Sr3Nb8PdRu10Pt2 (P-1) by ML-r²SCAN -> d ln μ/d ln V of the magnetic moment μ 4.65
CuAlS2(110) (I-42d)/NiTiO3(10-11) (R-3) by ML-r²SCAN+rVV10 with HSE06 band edges -> CBO (CuAlS2 − NiTiO3) 0.89 eV
SbSc4TeSe2 (I4_1/amd) by ML-r²SCAN -> reflectivity (450 nm) 29.4 %
Sr-Ag-In compound Sr4Ag2In (R-3m) by ML-r²SCAN -> imaginary dielectric function ε_2 (interband only) at 3 eV 4.66
Sr2PdAu3Bi4 (P-4m2) by ML-r²SCAN+rVV10 -> volume 26.9 Å3/atom
K2Ag2FeTe4 (C222) by ML-r²SCAN+rVV10 -> heat of formation with spin-orbit effects included -0.50 eV per atom
Si10H12Cl2CuBr4O2 (P-1) by ML-r²SCAN+rVV10 -> stiffness matrix element C11 22 GPa
barium lead phosphide BaPbP (P6_3mc) by ML-r²SCAN+rVV10 -> heat of formation with spin-orbit effects included -0.77 eV per atom